Task: estimate the ML-DD-RSH-CAM result for the H interstitial in aluminum titanium oxide Al2TiO5 (Cmcm) (remark: further charges may be stable).
Answer: acceptor ionization energy (0/-1) 5.6 eV

Task: estimate the ML-r2SCAN+rVV10 with HSE06 band edges result for B on Sn's site in SnS2 (R-3m) (remark: further charges may be stable).
Answer: acceptor ionization energy (0/-1) 1.0 eV